Pt3Sn(111)/C-terminated W2C(110) (ζ-Fe2N type) stack / ML-r2SCAN+rVV10 (remark: this method failed a lab check) / work of separation 2.92 J m⁻²
SnY3S6 in P21 / ML-r²SCAN / rigidity modulus 32.3 GPa
RhTe2/single-layer GeSe contact / ML-r2SCAN+rVV10 / Wad (unrelaxed) 0.40 J m⁻²
FrAuH3 in I4/mmm, evaluated at temperature T = 300 K / ML-r²SCAN / kL (no isotope scattering) 1.41 W/m-K